Estimated by a model fitted to DFT

Calculations on TiSi2(010) (Cmcm) on orthorhombic Pd7Se4(010) with ML-estimated r²SCAN+rVV10 yield a work of interfacial separation of 3.27 J/m^2.
Calculations on cubic Nb3Al2C(110) on monoclinic ZrTe3(001) with ML-estimated r²SCAN+rVV10 yield a work of interfacial separation of 1.63 J/m^2.
Calculations on cubic CoAl(100) on cubic LuPd(111) with ML-estimated r²SCAN+rVV10 yield a work of interfacial separation of 4.01 J/m^2.
Calculations on hexagonal Ru7B3(0001) on tetragonal RbN3(100) with ML-estimated r²SCAN+rVV10 (remark: this method failed a lab check: work of separation) yield a work of interfacial separation of 1.21 J/m^2.
With ML-estimated r²SCAN+rVV10, we obtain for cubic NdCd(110) on tetragonal Si3Ge(110) [diamond structure (100)] (remark: this method failed a lab check: work of separation) a work of interfacial separation of 2.26 J/m^2.
With ML-estimated r²SCAN+rVV10, we obtain for orthorhombic CrB4(101) on cubic Ge(110) (remark: this method failed a lab check: work of separation) a work of interfacial separation of 2.33 J/m^2.
Calculations on Ru(0001) on ZrSi(210) (FeB structure) with ML-estimated r²SCAN+rVV10 (remark: this method has passed no lab check, and failed one on pairs that react) yield a work of separation (WoS) of 4.05 J/m^2.
With ML-estimated r²SCAN+rVV10, we obtain for cubic ScSb(100) on cubic ScAl3(110) a work of interfacial separation of 1.63 J/m^2.
Calculations on P63/mmc Nb2AlC(0001) on P42/mnm RuO2(101) with ML-estimated r²SCAN+rVV10 yield a work of interfacial separation of 5.26 J/m^2.
With ML-estimated r²SCAN+rVV10, we obtain for hexagonal GaS(0001) on tetragonal Cs2HgO2(110) a work of interfacial separation of 0.25 J/m^2.
With ML-estimated r²SCAN+rVV10, we obtain for Fm-3m Rh(100) on I4/mcm Hf2Si(001) a work of interfacial separation of 5.87 J/m^2.
Calculations on rhombohedral Y2C(0001) on W(111) (Pm-3n) with ML-estimated r²SCAN+rVV10 yield a work of interfacial separation of 3.33 J/m^2.